The following values are all machine-learning estimates of the named functional's results, rather than calculations or measurements. Some random noise has been added.

In ML-r²SCAN, the interfacial segregation energy associated with the C_i defect at the Si(111) face beneath a layer of LaGe (remark: an idealized interface) is -2.43 eV.
For the Mn_i defect at the junction of ZrRh<sub>3</sub> and Si(001) (remark: an idealized interface), we find the ML-r²SCAN bulk-to-interface transfer energy (dopant energy at the best interface site minus that in the semiconductor) to be -1.8 eV.
The ML-r²SCAN value of the best-site segregation energy (interface minus semiconductor interior) for a single gallium atom replacing Ge at the interface of Ge(001) with an overlayer of YPt<sub>2</sub> (remark: an idealized interface) is -0.5 eV.
In the ML-r²SCAN description of boron at a site normally held by Ge at an interface site in the YGa<sub>6</sub>/Ge(001) stack (remark: an idealized interface), the dopant segregation energy (positive if the dopant prefers the semiconductor interior to every interface site) is about -0.3 eV.
The ML-r²SCAN functional places the segregation energy (final minus initial energy as the dopant leaves the semiconductor interior for the best interface site) for interstitial nitrogen at the interface between a-Nb<sub>0.9</sub>Ti<sub>0.1</sub>O<sub>2.45</sub> and SiGe(001) (remark: an idealized interface; a learned potential made the glass) at about -1.57 eV.
We consider the Na (bcc)/SiGe(001) heterointerface hosting substitutional boron on the Si site (remark: an idealized interface), for which the ML-r²SCAN bulk-to-interface transfer energy (dopant energy at the best interface site minus that in the semiconductor) is -0.38 eV.
[ML-r²SCAN] The interfacial dopant segregation energy for the copper interstitial at the junction of Pd and Si(110) (remark: an idealized interface) is about -1.2 eV.
The table lists the ML-r²SCAN bulk-to-interface segregation energy for beryllium on the Si sublattice at the plane of contact between ScNi<sub>5</sub> and SiGe(110) (remark: an idealized interface) as -1.09 eV.
If ML-r²SCAN is used for a single vanadium interstitial at the PtSi/SiGe(110) interface (remark: an idealized interface), the resulting segregation energy (negative when the best interface site is more stable than a site inside the semiconductor) is -1.7 eV.
If ML-r²SCAN is used for an interstitial cobalt atom at the interface of a-Si<sub>0.7</sub>Ge<sub>0.3</sub>O<sub>2</sub> on Si(001) (remark: an idealized interface; a learned potential made the glass), the resulting dopant segregation energy is -0.55 eV.
The best-site segregation energy (interface minus semiconductor interior) that ML-r²SCAN assigns to Yb<sub>3</sub>Ge<sub>5</sub> (AlB2 type with ordered vacancies) on Si(111) with a single beryllium atom replacing Si at the interface (remark: an idealized interface) is about -1.4 eV.
